{"compound": "SiMoMnFeAl", "space_group": "R3m", "method": "ML-r2SCAN", "highest spin moment in any atom-centred sphere [μ_B]": 2.84}
{"compound": "Ti4Cr2NiPd3Pt18", "space_group": "P4/mmm", "method": "ML-r2SCAN", "highest spin moment in any atom-centred sphere [μ_B]": 3.09}